Estimated by a model fitted to DFT

Compound, Space group, System, Theory, Remark, Result
α-Al2O3, -, pair made of a Te substitutional on O and a Ti substitutional on Al, ML-predicted HSE06, shallow levels aren't counted, trap level Et − Ev (+1/0) 4.33 eV
GaN, -, pair made of a C substitutional on Ga and an Y substitutional on Ga, ML-estimated HSE06, shallow levels aren't counted, trap level Et − Ev (+2/+1) 0.35 eV
diamond (C), -, pair made of interstitial H and interstitial Na, ML-HSE06, shallow levels aren't counted, trap level Et − Ev (+1/0) 2.27 eV
monoclinic HfO2, P21/c, pair made of interstitial Ni and an O self-interstitial, ML-predicted HSE06, shallow levels aren't counted, trap level Et − Ev (+2/+1) 1.81 eV
2H-MoS2, P63/mmc, pair made of a Li substitutional on Mo and a Se substitutional on S, surrogate HSE06, shallow levels aren't counted, trap level Et − Ev (-1/-2) 0.78 eV
2H-WS2, P63/mmc, Al on W's site next to interstitial S, ML-predicted HSE06, shallow levels aren't counted, trap level Et − Ev (-1/-2) 0.62 eV
beta-Ga2O3, C2/m, pair made of a Sb substitutional on Ga and interstitial K, estimated HSE06, shallow levels aren't counted, trap level Et − Ev (+3/+1) 2.96 eV
AlN, -, pair made of a Hf substitutional on Al and a Te substitutional on N, surrogate HSE06, shallow levels aren't counted, trap level Et − Ev (+1/0) 4.43 eV
hexagonal La2O3, -, pair made of a F substitutional on O and a Sb substitutional on La, ML-predicted HSE06, shallow levels aren't counted, trap level Et − Ev (+1/-1) 4.02 eV
wurtzite BeO, P63mc, pair made of a N substitutional on O and a Zr substitutional on Be, ML-HSE06, shallow levels aren't counted, trap level Et − Ev (0/-1) 7.27 eV
ZnO, -, pair made of a Ga substitutional on Zn and a Sn substitutional on Zn, ML-HSE06, shallow levels aren't counted, trap level Et − Ev (+2/+1) 2.09 eV
Si, -, pair made of an Ag substitutional and interstitial vanadium, ML-estimated HSE06, shallow levels aren't counted, trap level Et − Ev (+2/+1) 0.13 eV
HfZrO4, Pc, "pair made of a F substitutional on O and interstitial K, ordered alloy phase", ML-predicted HSE06, shallow levels aren't counted, trap level Et − Ev (+2/0) 4.95 eV
InGaZnO4, P2/m, "pair made of a La substitutional on Ga and interstitial Co, ordered alloy phase", ML-estimated HSE06, shallow levels aren't counted, trap level Et − Ev (+2/+1) 1.97 eV
fluorite CaF2, -, pair made of a Cl substitutional on F and a Li substitutional on Ca, surrogate HSE06, shallow levels aren't counted, trap level Et − Ev (+1/0) 1.92 eV
monoclinic ZrO2, -, pair made of an Ag substitutional on Zr and a La substitutional on Zr, ML-estimated HSE06, shallow levels aren't counted, trap level Et − Ev (-3/-4) 2.22 eV
tetragonal rutile SnO2, -, pair made of a Li substitutional on Sn and a Ta substitutional on Sn, surrogate HSE06, shallow levels aren't counted, trap level Et − Ev (+2/+1) 0.14 eV
bixbyite In2O3, -, pair made of a Te substitutional on O and interstitial Cl, ML-estimated HSE06, shallow levels aren't counted, trap level Et − Ev (+5/+3) 0.49 eV
InP, -, pair made of a N substitutional on P and a Sr substitutional on In, surrogate HSE06, shallow levels aren't counted, trap level Et − Ev (+1/-1) 0.06 eV
h-BN, P63/mmc, W on B's site next to interstitial Cu, ML-estimated HSE06, shallow levels aren't counted, trap level Et − Ev (+3/+2) 0.78 eV
bixbyite Y2O3, -, pair made of a Hf substitutional on Y and a Lu substitutional on Y, surrogate HSE06, shallow levels aren't counted, trap level Et − Ev (+1/0) 5.14 eV
2H-WSe2, P63/mmc, N on Se's site next to Sn on W's site, surrogate HSE06, shallow levels aren't counted, trap level Et − Ev (0/-1) 0.11 eV
β-Si3N4, P63/m, interstitial Li next to interstitial Li, estimated HSE06, shallow levels aren't counted, trap level Et − Ev (0/-2) 5.55 eV
Si2N2O, Cmc21, O on N's site next to S on N's site, ML-predicted HSE06, shallow levels aren't counted, trap level Et − Ev (0/-2) 5.39 eV